Estimates for ideal, clean interfaces

Pm-3m CoGa(110) on Pnma LaInO3(001); ML-r2SCAN+rVV10 (remark: this method failed a lab check: work of separation); W_sep 1.71 J/m²
P6/mmm ZrB2(0001) on Cmce BaSiN2(010); ML-r2SCAN+rVV10 (remark: this method failed a lab check: work of separation); W_sep 1.03 J/m²
C15 MgCu2(100)/L12 VIr3(110); ML-r2SCAN+rVV10; W_sep 3.88 J/m²
orthorhombic LaYO3(001)/cubic GeTe(100); ML-r2SCAN+rVV10; W_sep 1.04 J/m²
tetragonal V8N(100)/half-Heusler YNiSb(100); ML-r2SCAN+rVV10 (remark: this method failed a lab check: work of separation); W_sep 3.03 J/m²
cubic YZn(110)/AlB2-type YSi2(11-20); ML-r2SCAN+rVV10; W_sep 2.01 J/m²
rhombohedral AgScO2(01-12)/orthorhombic BiF3(010); ML-r2SCAN+rVV10; W_sep 0.96 J/m²
tetragonal CrO2(100)/cubic VN(100); ML-r2SCAN+rVV10; W_sep 2.38 J/m²